Properties predicted by machine learning for known or invented materials (not first-principles results)

compound  symmetry  theory  G-modulus [GPa]
Mn2MoAg intermetallic  P4/mmm, no. 123  ML-DFT-r2SCAN  58